Properties predicted by machine learning for materials that may not exist (not calculations)

Compound, Symmetry, Case, Functional, Remark, Result
Sc2Mg12Zn3 intermetallic, P3m1, -, ML-r2SCAN, -, E_form -0.1 eV/atom
NaSiSe2, C2/m, -, ML-r2SCAN, without LO-TO splitting, maximum zone-center phonon frequency (no LO-TO splitting) 545 cm-1
"junction between In0.5Ga0.5Sb and GaAs, (001) orientation, at the in-plane lattice constant of InAs", -, -, ML-HSE06 + spin-orbit coupling, this method failed a lab check, conduction band offset (GaAs relative to In0.5Ga0.5Sb) -0.6 eV
V3N2C, P4_132, "N vacancy (v(N)) diffusion, path: the easiest", ML-r²SCAN on a learned potential's paths, -, migration barrier 2.7 eV
film of AlP (110) (F-43m) on BiO2 (100) (C2/c), -, -, ML-r²SCAN+rVV10 with HSE06 band edges, -, valence band offset (AlP relative to BiO2) 0.8 eV
Lu2MgTeAu, I4/mmm, -, ML-r2SCAN, -, ħω_p 4.0 eV
Ti2Pd/AlP (001) Schottky junction, -, -, ML-r2SCAN, -, interface energy per unit area 0.3 J/m2
CaGeO3, Cmcm, O on Ge's site, ML-r²SCAN with HSE06 band edges, further charges may be stable, (0/+) CTL above the VBM 1.4 eV
neodymium titanium vanadium oxide Nd2TiVO6, C2/m, -, ML-r2SCAN, -, ε∞ (r2SCAN) 8.0
a-W-Hf-B-O (cation ratio W:Hf:B = 53:35:12), -, -, ML-r²SCAN with HSE06's shift, a learned potential made the glass; this method failed a lab check, estimated band gap energy by the Tauc method 4.2 eV
a-Si30.2B4.5O61.3N3.9, -, -, ML-r²SCAN+rVV10, a learned potential made the glass, density ρ 2.2 g/cm3
AuRhSe2, R-3m, -, ML-r2SCAN, -, εs 14